Machine-learning estimates, not calculations

1. bulk 2H-WSe$_{2}$ (P6$_{3}$/mmc), interstitial Cr (Cr$_{i}$) diffusion, q = +1: ML-estimated DFT (r2SCAN) migration barrier 0.75 eV
2. ordered crystalline InGaZnO$_{4}$ (P2/m), interstitial B (B$_{i}$) diffusion, q = +1: ML-DFT (r2SCAN) migration barrier 1.36 eV
3. diamond-cubic Ge (Fd$\bar{3}$m), interstitial Hf (Hf$_{i}$) diffusion, q = +2: ML-hybrid DFT (HSE06) migration barrier 1.58 eV
4. zinc blende GaP (F$\bar{4}$3m), interstitial Sn (Sn$_{i}$) diffusion, q = +2: ML-predicted DFT (r2SCAN) migration barrier 1.36 eV
5. zinc blende GaSb (F$\bar{4}$3m), V$_{Ga}$-mediated B$_{Ga}$ diffusion, q = -1: ML-hybrid DFT (HSE06) migration barrier 2.05 eV
6. rhombohedral LiTaO$_{3}$ (R3c), interstitial S (S$_{i}$) diffusion, q = +2: ML-predicted DFT (r2SCAN) migration barrier 1.13 eV
7. garnet Y$_{3}$Al$_{5}$O$_{12}$ (Ia$\bar{3}$d), interstitial Br (Br$_{i}$) diffusion, q = -1: ML-estimated hybrid DFT (HSE06) migration barrier 1.05 eV
8. ZrO2 (P21/c), Zn migration by the interstitial mechanism, monoclinic, charge +2: ML-estimated DFT (r2SCAN) migration barrier 2.22 eV
9. zinc blende BN (F$\bar{4}$3m), interstitial Pt (Pt$_{i}$) diffusion, q = 0: ML-estimated DFT (r2SCAN) migration barrier 1.47 eV
10. Si (Fd-3m), Sb migration by the vacancy mechanism, diamond-cubic, on Si's site, paired with a vacancy of Si, charge -2: ML-DFT (r2SCAN) migration barrier 1.3 eV
11. SiGe (F-43m), Sn migration by the interstitial mechanism, ordered zinc-blende, charge +1: estimated hybrid DFT (HSE06) migration barrier 1.42 eV
12. HfSiO4 (I41/amd), As migration by the interstitial mechanism, zircon-type, charge +1: ML-predicted hybrid DFT (HSE06) migration barrier 0.82 eV
13. rock salt ZrN (Fm$\bar{3}$m), V$_{Zr}$-mediated Ge$_{Zr}$ diffusion: ML-DFT (r2SCAN) migration barrier 2.93 eV
14. C54 TiSi$_{2}$ (Fddd), V$_{Ti}$-mediated Ba$_{Ti}$ diffusion: ML-estimated DFT (r2SCAN) migration barrier 3.59 eV
15. HfO2 (Pca21), Mn migration by the vacancy mechanism, polar orthorhombic, on Hf's site, paired with a vacancy of Hf, charge -3: surrogate DFT (r2SCAN) migration barrier 2.68 eV
16. tetragonal SnO (P4/nmm), interstitial Te (Te$_{i}$) diffusion, q = +2: surrogate hybrid DFT (HSE06) migration barrier 0.96 eV
17. bulk 2H-MoS$_{2}$ (P6$_{3}$/mmc), interstitial Cl (Cl$_{i}$) diffusion, q = +1: ML-predicted hybrid DFT (HSE06) migration barrier 0.76 eV
18. Al2O3 (R-3c), As migration by the interstitial mechanism, corundum, charge +1: ML-predicted hybrid DFT (HSE06) migration barrier 2.15 eV
19. zinc blende CdTe (F$\bar{4}$3m), interstitial I (I$_{i}$) diffusion, q = -1: ML-estimated DFT (r2SCAN) migration barrier 0.84 eV
20. fluorite-type CaF$_{2}$ (Fm$\bar{3}$m), interstitial Pt (Pt$_{i}$) diffusion, q = 0: estimated hybrid DFT (HSE06) migration barrier 1.19 eV
21. zinc blende ZnSe (F$\bar{4}$3m), interstitial Sb (Sb$_{i}$) diffusion, q = -1: ML-estimated hybrid DFT (HSE06) migration barrier 0.75 eV
22. rhombohedral LaAlO$_{3}$ (R$\bar{3}$c), interstitial W (W$_{i}$) diffusion, q = 0: ML-predicted DFT (r2SCAN) migration barrier 1.62 eV
23. AlAs (F-43m), Br migration by the interstitial mechanism, zinc-blende, charge -1: surrogate DFT (r2SCAN) migration barrier 1.15 eV
24. wurtzite ZnO (P6$_{3}$mc), interstitial Ga (Ga$_{i}$) diffusion, q = +1: surrogate DFT (r2SCAN) migration barrier 0.75 eV